Machine-learning estimates, not calculations

{"compound": "monoclinic HfO2", "space_group": "P2_1/c, no. 14", "system": "(Li_{i} + C_{Hf}) complex", "method": "surrogate HSE", "binding energy (positive if they attract) (C_Hf(+1) + Li_i(+1) → C_Hf–Li_i(+2)) [eV]": 1.05}
{"compound": "zinc-blende InP", "space_group": "F-43m, no. 216", "system": "interstitial Sr diffusion, 2+ charge state", "method": "ML-predicted HSE", "migration barrier [eV]": 1.38}
{"compound": "B3 AlAs", "system": "(Cl_{As} + Be_{Al}) complex", "method": "surrogate HSE", "binding energy (positive if they attract) (Be_Al(-1) + Cl_As(+1) → Be_Al–Cl_As(0)) [eV]": 0.83}
{"compound": "cubic C", "space_group": "Fd-3m, no. 227", "system": "(Cu_{i} + P_{C}) complex", "method": "ML-HSE", "binding energy (positive if they attract) (P_C(0) + Cu_i(-1) → P_C–Cu_i(-1)) [eV]": 1.67}